These calculated values have been blurred a little, so none is exact.

Turning to a substitutional Sn impurity (Ge or Si site) at the Ge-on-Si(111) interface (0.65×10¹⁴ per cm²), the approximate r²SCAN segregation energy (from the interior of Si) amounts to -0.12 eV.
As for the GaAs/Ge(001) heterojunction with Sb replacing an interfacial Ge atom (1.55×10¹⁴ per cm²), the segregation energy (from the interior of Ge) with approximate r²SCAN comes out at -0.13 eV.
Based on approximate r²SCAN, the segregation energy (from the interior of AlN) for O in place of N at the interface of AlN on GaN(0001) (2.85×10¹⁴ per cm²) is estimated at -0.4 eV.
The value we adopt for the approximate r²SCAN segregation energy (from the interior of In0.5Al0.5As) of Mg in place of Al, Ga or In at the interface of In0.5Al0.5As on In0.5Ga0.5As(001) (1.44×10¹⁴ per cm²) is -0.1 eV.
In the approximate r²SCAN description of the Al0.5Ga0.5As/GaAs(001) heterojunction with an interfacial Se_As defect (0.78×10¹⁴ per cm²), the segregation energy (from the interior of Al0.5Ga0.5As) is 0.04 eV.
The table lists the approximate HSE segregation energy (from the interior of In0.5Al0.5As) for Al- or In-site Sc at the In0.5Al0.5As-on-InP(001) interface (1.43×10¹⁴ per cm²) as about -0.16 eV.
For Al in place of Ge or Si at the interface of Ge on Si0.25Ge0.75(001) (1.59×10¹⁴ per cm²) (remark: the alloy is an ordered stand-in), the segregation energy (from the interior of Si0.25Ge0.75) at the approximate r²SCAN level of theory is about -0.1 eV.
What does approximate r²SCAN give for the segregation energy (from the interior of Si) of Al in place of Ge or Si at the interface of Si0.75Ge0.25 on Si(001) (1.69×10¹⁴ per cm²) (remark: the alloy is an ordered stand-in)? -0.2 eV.
For the Al0.5Ga0.5As/GaAs(001) heterojunction with an interfacial C_As defect (0.78×10¹⁴ per cm²), the segregation energy (from the interior of GaAs) expected from approximate r²SCAN is about -0.2 eV.
The approximate r²SCAN value of the segregation energy (from the interior of GaN) for Al- or Ga-site In at the Al0.25Ga0.75N-on-GaN(0001) interface (0.71×10¹⁴ per cm²) is 0.0 eV.
In this work, the segregation energy (from the interior of Ge) for Ge on (001)-oriented Si0.25Ge0.75 with B occupying Ge or Si lattice sites at the interface (1.59×10¹⁴ per cm²) (remark: the alloy is an ordered stand-in) at the approximate r²SCAN level is about -0.04 eV.
The approximate r²SCAN number for the segregation energy (from the interior of GaSb) of the InAs/GaSb(001) heterojunction with an interfacial Si_Ga defect (1.33×10¹⁴ per cm²) is about -0.05 eV.
